Estimated by a model fitted to DFT

Crystal, Method, Ideal work of separation [J m⁻²]
ThP(100) on top of NdCd(110), ML-predicted r²SCAN+rVV10, 1.55